# Surrogate-model predictions for known or invented materials (not first-principles results)

[ML-r2SCAN+rVV10] rhombohedral CaCN₂(011̄2) with a perovskite YScO₃(100) overlayer (remark: this method failed a lab check): work of separation = 1.21 J m-2